Estimated by a model fitted to DFT

Formula  Method  Work of separation [J/m^2]
trigonal Ni2In3(01-11) on tetragonal WSi2(101)  surrogate r²SCAN+rVV10  2.13